Estimated by a model fitted to DFT

Q: What does surrogate r2SCAN give for interstitial Hf, q = +1 in zinc-blende InP?
A: The migration energy is 1.46 eV.

Q: What does surrogate r2SCAN give for diffusing Cu interstitials in the +2 charge state in YF3 (orthorhombic)?
A: The rate-limiting migration barrier is 1.61 eV.

Q: What does ML-estimated HSE06 give for a complex of a single W atom replacing Si and Pd substituting for Si at nearest-neighbour separation in silicon?
A: The binding energy at E_F = the valence band's top is 0.5 eV.

Task: estimate the ML-HSE06 result for the Mo_Ga-S_As pair in zinc-blende GaAs.
Answer: charge-conserving binding energy for Mo_Ga(0) + S_As(+1) → Mo_Ga–S_As(+1) 0.34 eV

Task: estimate the ML-predicted r2SCAN result for the B_Ni-V_Ni pair in orthorhombic NiSi.
Answer: kinetic barrier to long-range diffusion 2.01 eV

Task: estimate the surrogate HSE06 result for the Lu_C-Cl_i complex in 3C-SiC (remark: shallow levels aren't counted).
Answer: transition level above valence band (+1/0) 1.51 eV

Task: estimate the surrogate HSE06 result for Sn on Ga's site next to interstitial F in wurtzite GaN [P63mc].
Answer: binding energy with the Fermi level at the valence band's top -0.59 eV

Task: estimate the ML-HSE06 result for vacancy-assisted Y on Hf sites (with V_Hf) in the -5 charge state in monoclinic HfO2.
Answer: energy barrier for diffusion (excluding formation) 2.75 eV